At the ML-HSE06+SOC level, a ZnSe/In0.3125Al0.5625Ga0.125As heterostructure (substrate: GaAs(001)) (remark: this method failed a lab check) shows a valence band offset of the first layer with respect to the second layer of -0.77 eV.

At the ML-r2SCAN+rVV10 with HSE06 band edges level, WSi2 (110) (I4/mmm) on top of BeS (110) (F-43m) (remark: this method failed a lab check) shows a φBn of 1.63 eV.

At the ML-r2SCAN+rVV10 with HSE06 band edges level, P63/mmc Ta4AlC3(0001) on F-43m CdS(110) (remark: this method failed a lab check) shows a φBn of -0.21 eV.

At the ML-r2SCAN meta-GGA level, NbZr9N12 in P2/m shows an E_f of -1.77 eV/atom.